Output of a DFT surrogate for real and hypothetical materials.

With an ML model of a learned potential, we obtain for melt-quenched amorphous Si–Y–Mg–O–N (22.4 at.% Si, 14.7 at.% Y, 1.5 at.% Mg, 47.2 at.% O and 14.1 at.% N) a mass density ρ_m of 3.71 g cm⁻³.
Calculations on Na4Cu2SbAu5S8 [P-1] with an ML model of an optimally tuned hybrid with spin-orbit coupling yield an estimated band gap E_g of 2.29 eV.
Calculations on LiBTe2 [I-42d] with ML-HSE06+D3 yield a static dielectric constant κ of 8.5.
With ML-HSE06+SOC, we obtain for the In0.25Ga0.75As–GaAs0.875P0.125 heterointerface on a (001) GaAs substrate (remark: this method failed a lab check) an electron barrier from In0.25Ga0.75As into GaAs0.875P0.125 of 0.31 eV.
Calculations on the rhodium(100)/single-layer zirconium nitride chloride junction with ML-r2SCAN+rVV10 yield a rigid work of separation of 0.54 J/m².
Calculations on Fddd BaAu2P4(001) on I4/mmm BaO2(001) with ML-r2SCAN+rVV10 (remark: this method failed a lab check) yield an interface separation energy of 0.76 J/m².
With ML-r2SCAN+rVV10, we obtain for bilayer In2Os4O11 (remark: this method failed a lab check) a separation work of 0.468 J/m².
With ML-HSE06, we obtain for Ca2CrRe2O12 [C2/c] an ion-clamped dielectric constant of 3.12.
With ML-r2SCAN+rVV10, we obtain for C28H32Ge6 [P-1] an effective hole mass of 5.7 m₀.
Calculations on amorphous Al60Zr26Mo9Sr5 oxynitride with 25% N with ML-r2SCAN+rVV10 (remark: a learned potential made the glass) yield a tensile modulus of 144 GPa.
With ML-r2SCAN with HSE06's shift, we obtain for amorphous Si69La19Al12 oxide (remark: a learned potential made the glass; this method failed a lab check) an estimated Tauc gap of 6.61 eV.
With ML-HSE06, we obtain for RbCe2AgO4 [I4_1/a] an estimated band gap E_g of 2.21 eV.
Calculations on La3N2F3 [C2/m] with ML-r²SCAN yield a ΔH_f of -3.02 eV per atom.
Calculations on N on O's site in NaPr(SeO4)2 [P-1] with ML-r2SCAN with HSE06 band edges (remark: further charges may be stable; 4f levels left out) yield a (−/0) CTL above the VBM of 3.40 eV.
With ML-r2SCAN+U, we obtain for BaMg3Mn16Co8O48 [Cm] an effective hole mass of 11.9 m₀.
With ML-r²SCAN, we obtain for a neutral Ti vacancy in Ti10In3Sb3 [P-62m] (Ti-rich) a defect formation enthalpy ΔH_f of 1.04 eV.
With ML-r²SCAN, we obtain for Re in the Cu matrix (T = 500 K) a segregation free energy at grain boundaries (ΔF_seg) of -0.26 eV.
Calculations on the calcium hydride (001)/nitrogen(110) (Fd-3m) interface with ML-r2SCAN+rVV10 with HSE06 band edges yield a hole barrier from CaH2 into N of 2.51 eV.
With ML-r2SCAN+rVV10 with HSE06 band edges, we obtain for the Pd3Sn(100)/aluminum antimonide (110) interface (remark: this method failed a lab check) a φ_Bn of 0.99 eV.
Calculations on double-layer K2Sn(OH)6 with ML-r2SCAN+rVV10 (remark: this method failed a lab check) yield a separation work of 0.424 J/m².
Calculations on I-42m Cu2ZnGeSe4(001) on I41/amd BaCu2O2(001) with ML-r2SCAN+rVV10 with HSE06 band edges yield a hole barrier from Cu2ZnGeSe4 into BaCu2O2 of 0.39 eV.
With ML-r2SCAN+rVV10, we obtain for the yttrium orthoaluminate (010) (orthorhombic perovskite type)/osmium(0001) interface (remark: this method failed a lab check) a work of interfacial separation per unit area of 2.11 J/m².
With ML-r2SCAN+rVV10 with HSE06 band edges, we obtain for P-3m1 PtTe2(0001) on P-3m1 HfS2(0001) (remark: this method failed a lab check) a φ_Bn of 0.22 eV.
With ML-r2SCAN+rVV10, we obtain for K2Ba3Sb2AsAuS10 [P3m1] an average electron effective mass of 0.57 m₀.